Example 2.3. BaCa₉Cd₂In₆As₁₄ has an ML-estimated bandgap of 1.22 eV.
Example 2.3. Li₂Na₃SiP₃ has an ML-estimated bandgap of 2.41 eV.
Example 2.3. K₂Cd(MoO₃)₂ has an ML-estimated bandgap of 1.25 eV.
Example 2.3. BiTeBr₀.₉₆Cl₀.₀₄ has an ML-estimated bandgap of 0.78 eV.
Example 2.3. GaSnAsSe has an ML-estimated bandgap of 1.07 eV.
Example 2.3. Ba₂Ta₂O₇ has an ML-estimated bandgap of 4.31 eV.
Example 2.3. Tl₂SiSe₃ (Pnma) has an ML-estimated bandgap of 2.26 eV.
Example 2.3. SrH₂O₂ has an ML-estimated bandgap of 5.45 eV.
Example 2.3. BaSmAgSe₃ has an ML-estimated bandgap of 1.76 eV.
Example 2.3. Tl₂PbBr₃.₃₅Cl₂.₆₅ has an ML-estimated bandgap of 2.92 eV.
Example 2.3. Ti₂Cu₂As₂S₁₁ has an ML-estimated bandgap of 0.88 eV.
Example 2.3. K₂Fe₃GeW₄O₁₉ has an ML-estimated bandgap of 2.44 eV.